Formula	Space group	System	Theory	Result
K (110) grown on Ti₃AlC (110), fit 4	-	-	ML-r²SCAN+rVV10	contact potential -1.23 eV
Ag₂ZrCl₆	No. 136	-	ML-r²SCAN+rVV10	hole mass (in the ab plane) 2.09 m_e
V₄Ni₂Si₅	No. 72	-	ML-r2SCAN meta-GGA	universal anisotropy index 0.073
NiGaSi	No. 127	-	ML-r2SCAN meta-GGA	states at the Fermi level 0.277 per eV per atom
LaMgNiSi2	P-6	-	ML-r2SCAN meta-GGA	interband ε2 (2 eV) 17.6
Ba₃Mn₂VO₉	No. 164	-	ML-r²SCAN+U shifted to the HSE06 gap	Abbe number 7.3
Al₄Cr₃Ni₅Rh₃	No. 11	-	ML-r2SCAN meta-GGA	rms Fermi velocity 1.73 ×10⁵ m/s
SrCaMg	No. 107	-	ML-r2SCAN meta-GGA	elastic constant (C66) 16.3 GPa
YAu	No. 62	-	ML-r2SCAN meta-GGA	cohesive energy 4.73 eV/atom
Tl3NpS3	P21/m	-	ML-r²SCAN+rVV10	cohesive energy 4.05 eV/atom
YPd₄PtAl₂	No. 166	-	ML-r2SCAN meta-GGA	width of hyperbolic range 0.000 eV
C₃H₈BrO₆PZn	No. 14	-	ML-r²SCAN+rVV10 shifted to the HSE06 gap	Abbe number 58.3
Li₁₀Zn₈N₉	No. 157	neutral vacant N site	ML-r2SCAN meta-GGA	change of the net moment by a vacancy -0.004 μB
Ca₈Al₁₀ZnAg	No. 12	-	ML-r2SCAN meta-GGA	longitudinal sound speed 5.71 km/s
Pt2Cu2Ag3	Amm2	-	ML-r2SCAN meta-GGA	interband ε2 (1 eV) 30.7
K2ZrNbS4	P2/m	-	ML-r2SCAN meta-GGA	interband ε2 (1.25 eV) 3.05
Au2Pd	Cm	-	ML-r2SCAN meta-GGA	cohesive energy with spin-orbit coupling 3.82 eV/atom
MnDy₇Ge₈Te₂₄	No. 146	-	ML-r²SCAN+rVV10	cohesive energy 3.91 eV/atom
CaRh₆SnP₃	No. 187	-	ML-r2SCAN meta-GGA	elastic constant (C44) 72.7 GPa
Ga₄Fe₂C₃O₃	No. 166	-	ML-r2SCAN meta-GGA	mean phonon frequency 374 cm-1
FeRhO4	Cmmm	-	ML-r²SCAN+U	permittivity at 633 nm (ε2) 8.1
Sr₂BiInTe₅	No. 36	-	ML-r²SCAN+rVV10 and r²SCAN	hole polaron mass 0.66 m_e
PbIr₃O₆	No. 63	-	ML-r2SCAN meta-GGA	net magnetic moment 0.001 μB per atom
YHoH₂O₄	No. 166	-	ML-r²SCAN shifted to the HSE06 gap	Abbe number 52.7
Zn₅Ag	No. 8	-	ML-r2SCAN meta-GGA	longitudinal sound speed 4.30 km/s
Sc₆Ti₅In₄Mo₃Rh₄	No. 123	-	ML-r2SCAN meta-GGA	resistivity times mean free path 24.1 ×10⁻¹⁶ Ω m²
In₃Pd₂	No. 136	-	ML-r2SCAN meta-GGA	mean phonon frequency 108 cm-1
VIrSbO₆	No. 102	-	ML-r²SCAN+U	volume 10.8 Å³ per atom
Sc₁₅Ti₆Si₈B₃₂	No. 119	-	ML-r2SCAN meta-GGA	interband ε2 (5 eV) 9.3
Sr₂Au₃Al	No. 25	-	ML-r2SCAN meta-GGA	interband ε2 (3 eV) 5.52
YZn₃	No. 221	-	ML-r2SCAN meta-GGA	absorption of a small sphere in water (400 to 700 nm) 17.9 μm²/μm³
Sr₂Al₃PtSn₄	No. 115	-	ML-r2SCAN meta-GGA	lowest plasma frequency 1.42 eV